Output of a DFT surrogate for possibly hypothetical materials

We ran ML-r²SCAN+rVV10 with HSE06 band edges on Pd(001) on Li2O(111) (antifluorite structure) and found that its Schottky barrier Φn is 4.75 eV.

When the hexagonal GaN(11-20)/RbH(100) interface is calculated with ML-r²SCAN+rVV10 with HSE06 band edges, the valence band step from the substrate to the film is 1.57 eV.

We ran ML-r²SCAN+rVV10 on InLa3Te6 (010) (Cmc21, No. 36) and found that its ionisation energy is 5.12 eV.

We ran ML-DFT (r2SCAN) on cadmium germanium nitride (110) (Pmc21, No. 26) and found that its specific surface energy is 1.26 J/m^2.

We ran ML-hybrid DFT (HSE06) on HgPuRbSe3 (Cmcm, No. 63) and found that its predicted energy band gap is 1.67 eV.

When In4P3Sb (Amm2, No. 38) is calculated with ML-r²SCAN+rVV10 (remark: without LO-TO splitting), the highest-frequency Γ mode without LO–TO splitting is 325 1/cm.

We ran ML-r²SCAN on a learned potential's paths on interstitial B diffusion in B10Ni19Tb3 (C2/m, No. 12) (path: the easiest) and found that its migration energy is 1.33 eV.

When amorphous Ge19In34Te26Se21 is calculated with ML-r²SCAN+rVV10 (remark: a learned potential made the glass), the ΔEf is -0.24 eV/atom.

When a neutral missing S atom in AlLi2RuS4 (C2/m, No. 12) (in the sulfur-rich limit) is calculated with ML-r²SCAN+rVV10, the defect formation enthalpy ΔHf is 2.37 eV.

We ran an ML model of the study of adsorption in HSE06 (starting from r²SCAN's structures) on Ir3Sn5 (101) (Cmmm, No. 65) and found that its CO adsorption energy (HSE06) is -1.86 eV.

We ran ML-r²SCAN+rVV10 on P4/mmm Sr2Nb5O9(001) on F-43m VFeSb(110) (remark: this method failed a lab check) and found that its work of separation (WoS) is 1.60 J/m^2.

When In0.0625Ga0.9375As/In0.625Ga0.375As0.25P0.75 on Sn(110) is calculated with ML-HSE06 with spin–orbit coupling (remark: this method failed a lab check), the conduction band step from the first layer to the second layer is 0.22 eV.

When N11Na3P6 (P4132, No. 213) is calculated with ML-DFT (r2SCAN), the mh is 3.4 mₑ.

When Fm-3m ThGe(100) on P63/mmc BN(0001) is calculated with ML-r²SCAN+rVV10 with HSE06 band edges (remark: this method failed a lab check), the Schottky barrier Φn is 2.26 eV.

When aluminum silicon oxynitride glass (Si/(Al+Si) = 0.49, N/(N+O) = 0.17) is calculated with ML-hybrid DFT (HSE06) (remark: a learned potential made the glass), the predicted bandgap with tail states is 4.66 eV.

We ran ML-r²SCAN+rVV10 on C5H11F4N2P (C2/m, No. 12) (remark: without LO-TO splitting) and found that its highest-frequency Γ mode without LO–TO splitting is 3296 1/cm.